Estimated by a model fitted to DFT

| Crystal | Functional | Remark | Work of separation [J/m²] |
|---|---|---|---|
| P63/m Sr3GaN3(0001) deposited on P63mc ZnS(0001)A | surrogate r2SCAN+rVV10 | - | 1 |
| Pm-3m Ti3AlN(110) deposited on Pm-3m CuAu3(100) | surrogate r2SCAN+rVV10 | - | 4 |
| Pm-3m RuAl(100) deposited on P-3m1 SrZn2As2(10-11) | surrogate r2SCAN+rVV10 | this method failed a lab check: work of separation | 3 |
| AgMg(110)–MgF2(101) (rutile type) interface | surrogate r2SCAN+rVV10 | this method failed a lab check: a work of adhesion's change between two substrates | 0.8 |
| P63/mmc AlTi4N3(0001) on Pm-3m TiTc(110) | surrogate r2SCAN+rVV10 | - | 4.9 |
| Pm-3m VIr3(111) deposited on R3m ZrCl2(0001) | surrogate r2SCAN+rVV10 | this method failed a lab check: work of separation | 0.4 |
| Na(110) on AlPO4(10−12) (berlinite structure) | surrogate r2SCAN+rVV10 | this method failed a lab check: a work of adhesion's change between two substrates | 0.9 |
| Cmcm CaAg(001) deposited on Pnma SrTa2O6(100) | surrogate r2SCAN+rVV10 | this method failed a lab check: work of separation | 1.5 |
| Fm-3m TaC(100) on Fm-3m Cu(110) | surrogate r2SCAN+rVV10 | - | 2.3 |
| Pm-3m HfRu(110) on Pnma MoGe2(001) | surrogate r2SCAN+rVV10 | - | 3.8 |
| P41212 Ti5Si4(001) deposited on Fm-3m SrS(100) | surrogate r2SCAN+rVV10 | this method failed a lab check: work of separation | 1 |
| P63/mmc MoTe2(0001) deposited on I-42m Cu2ZnSiTe4(001) | surrogate r2SCAN+rVV10 | - | 0.4 |